# Properties predicted by machine learning (not calculations)

Task: estimate the ML-r²SCAN result for a dilute Ti solute in Sn (I41/amd, tetragonal).
Answer: heat of solution from its element 0.63 eV

Task: estimate the ML-r²SCAN+rVV10 with HSE06 band edges result for a BaNiO3(10-10) (P63/mmc)/CaMoO4(001) (I41/a) stack.
Answer: valence offset (film less substrate) 1.52 eV